Surrogate-model predictions

With surrogate r²SCAN+rVV10, we obtain for KO(110) grown on Mg2Sn(110) an ideal work of separation of 1.08 J/m^2.
With surrogate r²SCAN+rVV10, we obtain for R-3c LaCuO3(10-14) on Fm-3m Pt(110) an ideal work of separation of 2.37 J/m^2.
With surrogate r²SCAN+rVV10, we obtain for Nb3Pt(110) grown on SrGa4(103) an ideal work of separation of 3.08 J/m^2.
Calculations on I-4 Ni3P(110) on P63/mcm Y5Ge3(10-10) with surrogate r²SCAN+rVV10 yield an ideal work of separation of 2.87 J/m^2.
With surrogate r²SCAN+rVV10, we obtain for P213 CoSi(111) on Pnnm RuAs2(010) (remark: this method failed a lab check: work of separation) an ideal work of separation of 3.04 J/m^2.
With surrogate r²SCAN+rVV10, we obtain for I4/mmm Mn2Au(110) on Fm-3m Ag(110) an ideal work of separation of 1.97 J/m^2.
With surrogate r²SCAN+rVV10, we obtain for W2B(211) grown on YGe(010) an ideal work of separation of 3.53 J/m^2.
With surrogate r²SCAN+rVV10, we obtain for GaPO4(0001) grown on Sr2Si(010) an ideal work of separation of 2.73 J/m^2.
With surrogate r²SCAN+rVV10, we obtain for Ta3Al2C(110) grown on BaMoO3(110) an ideal work of separation of 2.63 J/m^2.
With surrogate r²SCAN+rVV10, we obtain for YFeO3(100) grown on InAs(110) an ideal work of separation of 0.82 J/m^2.
Calculations on BeSe(110) grown on SrMoO4(001) with surrogate r²SCAN+rVV10 yield an ideal work of separation of 0.59 J/m^2.
Calculations on Pm-3m SrTiO3(110) on C2/c GdNbO4(110) with surrogate r²SCAN+rVV10 yield an ideal work of separation of 1.17 J/m^2.
With surrogate r²SCAN+rVV10, we obtain for CoSi2(110) grown on ZrMo2(110) an ideal work of separation of 4.95 J/m^2.
With surrogate r²SCAN+rVV10, we obtain for SrPd5(0001) grown on MnPS3(001) (remark: this method failed a lab check: work of separation) an ideal work of separation of 1.3 J/m^2.
With surrogate r²SCAN+rVV10, we obtain for TiAl(001) grown on CeO2(111) (remark: this method failed a lab check: work of separation) an ideal work of separation of 3.17 J/m^2.
With surrogate r²SCAN+rVV10, we obtain for CaSb2O6(10-12) grown on CaZnF4(001) an ideal work of separation of 1.31 J/m^2.